Rough figures, taken from calculations and perturbed at random.

When Sn migration by the interstitial mechanism in InGaAs2 (P-4m2, ordered zinc-blende, charge +2) (remark: In r2SCAN a form with the displaced host atom further from the guest, or the host further rearranged, lies up to 0.1 eV below the lowest compact form) is treated with approximate r2SCAN, the migration barrier in the (0 0 1) plane is about 0.65 eV.
Density functional theory with approximate HSE06 puts the migration barrier for 3D percolation for diffusion of interstitial calcium in bixbyite Sc2O3 (Ia-3, doubly positive) at about 2.21 eV.
For a system consisting of diffusion of interstitial molybdenum in corundum Al2O3 (R-3c, doubly positive, unpaired electrons: 2) (remark: 1 of the search's elastic bands or relaxations gave no result, which could hide a lower path), the approximate r2SCAN ΔEm ([0 0 1] direction) is about 3.5 eV.
For reference, the approximate HSE06 migration barrier for 3D percolation for diffusion of interstitial gold in orthorhombic YF3 (Pnma, singly negative) is 1.04 eV.
